PbZr4C2 (P6_3/mmc), neutral carbon vacancy, at the C-rich extreme
functional: ML-r2SCAN
formation energy: 3.35 eV

GaFeLa3Se7 (10-11) surface (P6_3), from the bulk band edges
functional: ML-r2SCAN
ionization energy: 4.90 eV

Fe-B-Ta metallic glass (13 at.% B and 8 at.% Ta, balance Fe)
functional: ML-r2SCAN
remark: a learned potential made the glass
formation energy: 0.07 eV/atom

ZnMgSe (Zn content 43.75%)–InAlAs (In content 87.5%) heterointerface grown on InP(001)
functional: ML-HSE06 + spin-orbit coupling
remark: this method failed a lab check
electron barrier from the first layer into the second: -0.82 eV

rutile-type RuO2(110) on tetragonal ZnSiAs2(100)
functional: ML-r²SCAN+rVV10 with HSE06 band edges
remark: this method failed a lab check
electron barrier: 1.28 eV

amorphous La58Ti42 oxide
functional: ML-r²SCAN+rVV10
remark: a learned potential made the glass
density: 5.44 g/cm³

W5O8 (C2/m)
functional: ML-r²SCAN, quasi-harmonic to first order
mean linear thermal expansion at 300 K by r2SCAN: 3.5 10⁻⁶/K

amorphous SiO2/HfO2 interface modified by an oxide layer of 75 at.% Pm and 25 at.% Sr on a cation basis
functional: ML-r2SCAN
remark: a learned potential made the glass; this method failed a lab check; the HfO2 is largely crystalline
threshold shift: -0.748 V

Ba2As2Se5 (P2_1), arsenic vacancy
functional: ML-HSE06
remark: further charges may be stable
transition level above valence band (0/-1): 0.76 eV

AlCo7 (110) surface (Fm-3m)
functional: ML-r2SCAN
surface energy: 2.49 J/m²

La2TeO6 (110) surface (Ccce), from the bulk band edges
functional: ML-r2SCAN
ionization energy: 5.93 eV

TiGeSb (113) surface (P4/nmm)
functional: ML-r2SCAN
work function: 4.50 eV

SnLi2SiSe4 (I-42m)
functional: ML-PBEsol
formation energy: -0.74 eV per atom

AlNaSb4O8 (P-4b2)
functional: ML-r2SCAN
bulk modulus: 44.1 GPa

VBa5O6 (C2/m)
functional: ML-r2SCAN
shear modulus: 36.9 GPa

β-Al0.5In0.25Ga1.25O3/β-Al1.5Ga0.5O3 on β-Al1.25Ga0.75O3(010)
functional: an ML model of a dielectric-dependent hybrid + spin-orbit coupling
remark: this method failed a lab check
electron barrier from the first layer into the second: 1.41 eV